Estimated by a model fitted to DFT

{"compound": "Fm-3m Au(110) on P21/c Pb2O3(10-1)", "method": "ML-predicted r2SCAN+rVV10", "remark": "this method failed a lab check: work of separation", "work of separation [J/m²]": 1.16}
{"compound": "Nb2Se(001) [C2/m]/BaI2(101) [Pnma] interface", "method": "ML-predicted r2SCAN+rVV10", "remark": "this method failed a lab check: work of separation", "work of separation [J/m²]": 0.49}
{"compound": "Y(0001) on Zr-ended Zr2SnC(0001) (211 MAX structure)", "method": "ML-predicted r2SCAN+rVV10", "remark": "this method has passed no lab check, and failed one on pairs that react", "work of separation [J/m²]": 2.67}
{"compound": "Fm-3m Al(110) on Ibam Na3AgO2(011)", "method": "ML-predicted r2SCAN+rVV10", "remark": "this method failed a lab check: work of separation", "work of separation [J/m²]": 1.31}
{"compound": "Ti2O3(11-20) [R-3c]/In(001) [I4/mmm] interface", "method": "ML-predicted r2SCAN+rVV10", "work of separation [J/m²]": 0.89}
{"compound": "ScSe(100) [Fm-3m]/ScF3(110) [Pm-3m] interface", "method": "ML-predicted r2SCAN+rVV10", "remark": "this method failed a lab check: work of separation", "work of separation [J/m²]": 0.76}
{"compound": "BP(110) [F-43m]/AlInP2(100) [P-4m2] [zincblende (110)] interface", "method": "ML-predicted r2SCAN+rVV10", "work of separation [J/m²]": 1.64}
{"compound": "Pa(110) [I4/mmm]/LaAsTe(001) [Pnma] interface", "method": "ML-predicted r2SCAN+rVV10", "remark": "this method failed a lab check: work of separation", "work of separation [J/m²]": 1.88}
{"compound": "HfTe3(001) [P21/m]/ScPt(111) [Pm-3m] interface", "method": "ML-predicted r2SCAN+rVV10", "work of separation [J/m²]": 1.51}
{"compound": "Zr5Te4(100) [I4/m]/Bi2O2Se(101) [I4/mmm] interface", "method": "ML-predicted r2SCAN+rVV10", "remark": "this method failed a lab check: work of separation", "work of separation [J/m²]": 0.38}
{"compound": "Fd-3m LiGa(100) on P42/mnm GeO2(100)", "method": "ML-predicted r2SCAN+rVV10", "remark": "this method failed a lab check: work of separation", "work of separation [J/m²]": 1.21}
{"compound": "Ni3N(0001) [P6322]/ZrTe5(010) [Cmcm] interface", "method": "ML-predicted r2SCAN+rVV10", "work of separation [J/m²]": 1.47}
{"compound": "Ni(111)/antifluorite-type Na2O(111) interface", "method": "ML-predicted r2SCAN+rVV10", "remark": "this method failed a lab check: a work of adhesion's change between two substrates", "work of separation [J/m²]": 0.64}
{"compound": "SrMg(111) [Pm-3m]/Ta5N6(0001) [P63/mcm] interface", "method": "ML-predicted r2SCAN+rVV10", "work of separation [J/m²]": 2.2}
{"compound": "Cr(110)/rutile-type IrO2(110) interface", "method": "ML-predicted r2SCAN+rVV10", "remark": "this method has passed no lab check, and failed one on pairs that react", "work of separation [J/m²]": 4.3}
{"compound": "I4/mcm KN3(112) on C2/m MgMoO4(110)", "method": "ML-predicted r2SCAN+rVV10", "work of separation [J/m²]": 0.47}
{"compound": "LaH2(111) [Fm-3m]/YSi2(001) [I41/amd] interface", "method": "ML-predicted r2SCAN+rVV10", "work of separation [J/m²]": 1.85}
{"compound": "BaSnO3(100) [Pm-3m]/SrHfO3(010) [Pnma] interface", "method": "ML-predicted r2SCAN+rVV10", "work of separation [J/m²]": 3.12}
{"compound": "Fe(100) [Im-3m]/InAs(110) [F-43m] interface", "method": "ML-predicted r2SCAN+rVV10", "remark": "this method failed a lab check: work of separation", "work of separation [J/m²]": 2}
{"compound": "Im-3m Ta(100) on P21/c La2SiO5(100)", "method": "ML-predicted r2SCAN+rVV10", "remark": "this method failed a lab check: work of separation", "work of separation [J/m²]": 1.67}
{"compound": "P4/nmm ZrSiS(001) on Fm-3m LaSe(100)", "method": "ML-predicted r2SCAN+rVV10", "work of separation [J/m²]": 1.13}
{"compound": "NbRu(101) [P4/mmm]/Ge2ON2(110) [Cmc21] interface", "method": "ML-predicted r2SCAN+rVV10", "remark": "this method failed a lab check: work of separation", "work of separation [J/m²]": 3.09}
{"compound": "Li(110) on InTaO4(−111) (wolframite structure)", "method": "ML-predicted r2SCAN+rVV10", "remark": "this method failed a lab check: a work of adhesion's change between two substrates", "work of separation [J/m²]": 2.51}
{"compound": "YCu5(0001) [P6/mmm]/CuPN2(100) [I-42d] interface", "method": "ML-predicted r2SCAN+rVV10", "remark": "this method failed a lab check: work of separation", "work of separation [J/m²]": 3.54}
{"compound": "SnSe(100) [Pnma]/Te(10-10) [P3121] interface", "method": "ML-predicted r2SCAN+rVV10", "work of separation [J/m²]": 0.35}
{"compound": "InSiTe3(0001) [P-31m]/Li2CeP2(0001) [P-3m1] interface", "method": "ML-predicted r2SCAN+rVV10", "work of separation [J/m²]": 0.51}
{"compound": "Ti2O3(0001) [R-3c]/Ga2O3(0001) [R-3c] interface", "method": "ML-predicted r2SCAN+rVV10", "remark": "this method failed a lab check: work of separation", "work of separation [J/m²]": 3.42}
{"compound": "InAs(100) [F-43m]/AgCl(100) [Fm-3m] interface", "method": "ML-predicted r2SCAN+rVV10", "work of separation [J/m²]": 0.8}
{"compound": "Na(110) [Im-3m]/AlF3(10-14) [R-3c] interface", "method": "ML-predicted r2SCAN+rVV10", "remark": "this method failed a lab check: work of separation", "work of separation [J/m²]": 0.92}
{"compound": "LuMg(110) [Pm-3m]/YPtSb(110) [F-43m] interface", "method": "ML-predicted r2SCAN+rVV10", "remark": "this method failed a lab check: work of separation", "work of separation [J/m²]": 2.36}
{"compound": "V2GaC(10-10) [P63/mmc]/Ba2ZnBi2(110) [Ibam] interface", "method": "ML-predicted r2SCAN+rVV10", "remark": "this method failed a lab check: work of separation", "work of separation [J/m²]": 0.84}
{"compound": "HfSiO4(110) [I41/amd]/TmN(100) [Fm-3m] interface", "method": "ML-predicted r2SCAN+rVV10", "work of separation [J/m²]": 0.76}